Properties predicted by machine learning for real and hypothetical materials (not simulated directly).

Compound & Space group & Method & Electron band mass [m_0] \\
\hline
MgSrBiSbO$_6$ & P222 & ML-DFT-r2SCAN & 0.66 \\
CaSr2Cl6 & P-1 & ML-r2SCAN+rVV10 & 0.99 \\